These calculated values have been blurred a little, so none is exact

At the approximate HSE06 level, C on O's site next to C on O's site in monoclinic HfO2 in P21/c (remark: C_O–C_O(+4) has rearranged away from the named sites; a level of C_O–C_O may be missing) shows a transition level above valence band (+4/+2) of 2.12 eV.